Q: What does ML-r2SCAN give for Cr10Ga6N [P-31m]?
A: The small-sphere absorption in water over the 700–1350 nm range is 4.2 μm²/μm³.

Task: estimate the ML-r2SCAN+rVV10 result for Ba4YSe5 [I4/mmm].
Answer: small-sphere absorption in water over the 700–1350 nm range 11 μm²/μm³

Task: estimate the ML-r2SCAN result for Cu2RuGa [P4/mmm].
Answer: small-sphere absorption in water over the 700–1350 nm range 5.3 μm²/μm³

Q: What does ML-r2SCAN give for Ca2Pd2Ga3 [C2/m]?
A: The small-sphere absorption in water over the 700–1350 nm range is 5.9 μm²/μm³.

Q: What does ML-r2SCAN give for Y6InS4 [Cmcm]?
A: The small-sphere absorption in water over the 700–1350 nm range is 7.2 μm²/μm³.

Task: estimate the ML-r2SCAN result for Zr10P3Pd3Au5 [Cmmm].
Answer: small-sphere absorption in water over the 700–1350 nm range 5.5 μm²/μm³

Q: What does ML-r2SCAN give for Pt4Rh2Nb [C2/m]?
A: The small-sphere absorption in water over the 700–1350 nm range is 2.5 μm²/μm³.

Q: What does ML-r2SCAN give for Ni3Pt3Ba [Pm-3n]?
A: The small-sphere absorption in water over the 700–1350 nm range is 4.5 μm²/μm³.